Task: estimate the ML-r2SCAN+rVV10 result for Ag₂BeSiTe₄ (space group #82) (T = 300 K).
Answer: phononic part of the thermal conductivity 1.50 W/m·K

Task: estimate the ML-r2SCAN+U result for CaMnIrO₆ (space group #149) (T = 300 K).
Answer: phononic part of the thermal conductivity 8.6 W/m·K

Q: What does ML-DFT-r2SCAN give for In₉Co₂As₃Se₇S₃ (space group #99) (T = 300 K)?
A: The phononic part of the thermal conductivity is 1.90 W/m·K.

Task: estimate the ML-DFT-r2SCAN result for HfGe2O6 (space group Fmmm) (at 300 K).
Answer: phononic part of the thermal conductivity 10.5 W/m·K

Q: What does ML-r2SCAN+rVV10 give for Rb₂TeCl₄ (space group #123) (T = 300 K)?
A: The phononic part of the thermal conductivity is 0.76 W/m·K.

Task: estimate the ML-DFT-r2SCAN result for KGeF₅ (space group #15) (T = 300 K).
Answer: phononic part of the thermal conductivity 1.19 W/m·K

Task: estimate the ML-r2SCAN+U result for CaVSb₂O₈ (space group #65) (T = 300 K).
Answer: phononic part of the thermal conductivity 14.8 W/m·K

Q: What does ML-r2SCAN+U give for CaNi₂O₃ (space group #164) (T = 300 K)?
A: The phononic part of the thermal conductivity is 15.1 W/m·K.

Task: estimate the ML-r2SCAN+rVV10 result for AsSe (arsenic monoselenide) (space group #2) (T = 300 K).
Answer: phononic part of the thermal conductivity 1.17 W/m·K

Task: estimate the ML-r2SCAN+rVV10 result for Ge3Cs4 (space group P312) (at 300 K).
Answer: phononic part of the thermal conductivity 0.37 W/m·K

Task: estimate the ML-DFT-r2SCAN result for Be2Ge2AsP3 (space group C2) (at 300 K).
Answer: phononic part of the thermal conductivity 52 W/m·K

Q: What does ML-r2SCAN+U give for BaMoNbO6 (space group P312) (at 300 K)?
A: The phononic part of the thermal conductivity is 2.22 W/m·K.

Q: What does ML-DFT-r2SCAN give for Ag₂CdGeSe₄ (space group #33) (T = 300 K)?
A: The phononic part of the thermal conductivity is 0.38 W/m·K.

Task: estimate the ML-r2SCAN+U result for Ra2SrMoO6 (space group I4/m) (at 300 K).
Answer: phononic part of the thermal conductivity 1.04 W/m·K

Task: estimate the ML-DFT-r2SCAN result for MgCd2TeO6 (space group P4/mcc) (at 300 K).
Answer: phononic part of the thermal conductivity 3.7 W/m·K

Task: estimate the ML-r2SCAN+U result for MgFeTi(PO₄)₃ (space group #161) (T = 300 K).
Answer: phononic part of the thermal conductivity 2.83 W/m·K

Task: estimate the ML-DFT-r2SCAN result for RaBiAsO₆ (space group #149) (T = 300 K).
Answer: phononic part of the thermal conductivity 4.9 W/m·K

Q: What does ML-DFT-r2SCAN give for Rb₄Zr₄O₁₁ (space group #6) (T = 300 K)?
A: The phononic part of the thermal conductivity is 2.73 W/m·K.

Q: What does ML-DFT-r2SCAN give for Sr₄Hf₄MoO₁₄ (space group #6) (T = 300 K)?
A: The phononic part of the thermal conductivity is 3.8 W/m·K.

Q: What does ML-DFT-r2SCAN give for La₂O₂Se (lanthanum oxyselenide) (space group #143) (T = 300 K)?
A: The phononic part of the thermal conductivity is 6.3 W/m·K.

Q: What does ML-DFT-r2SCAN give for Cs₂Ni₃S₄ (space group #69) (T = 300 K)?
A: The phononic part of the thermal conductivity is 3.36 W/m·K.

Q: What does ML-r2SCAN+rVV10 give for Rb₂BaMg₂S₄ (space group #81) (T = 300 K)?
A: The phononic part of the thermal conductivity is 1.59 W/m·K.

Q: What does ML-DFT-r2SCAN give for CaZn(CN2)2 (space group Pbca) (at 300 K)?
A: The phononic part of the thermal conductivity is 2.01 W/m·K.

Q: What does ML-r2SCAN+rVV10 give for MgNiI₆ (space group #2) (T = 300 K)?
A: The phononic part of the thermal conductivity is 0.94 W/m·K.

Task: estimate the ML-DFT-r2SCAN result for Ag₈ScGa₇O₁₆ (space group #12) (T = 300 K).
Answer: phononic part of the thermal conductivity 12.5 W/m·K

Q: What does ML-r2SCAN+rVV10 give for Rb₂Te₃ (space group #36) (T = 300 K)?
A: The phononic part of the thermal conductivity is 0.56 W/m·K.

Task: estimate the ML-r2SCAN+U result for SrNiTeO₆ (space group #149) (T = 300 K).
Answer: phononic part of the thermal conductivity 10.6 W/m·K

Q: What does ML-r2SCAN+rVV10 give for CdAl4Sb4Se (space group R3m) (at 300 K)?
A: The phononic part of the thermal conductivity is 12.6 W/m·K.

Q: What does ML-r2SCAN+rVV10 give for K2RbAlAs2 (space group Ibam) (at 300 K)?
A: The phononic part of the thermal conductivity is 1.20 W/m·K.

Q: What does ML-DFT-r2SCAN give for BaCdMoWO8 (space group Cc) (at 300 K)?
A: The phononic part of the thermal conductivity is 1.25 W/m·K.

Task: estimate the ML-r2SCAN+rVV10 result for Cs₂SnS₃ (space group #12) (T = 300 K).
Answer: phononic part of the thermal conductivity 0.45 W/m·K

Task: estimate the ML-DFT-r2SCAN result for ZnCr₂Se₄ (space group #227) (T = 300 K).
Answer: phononic part of the thermal conductivity 13.2 W/m·K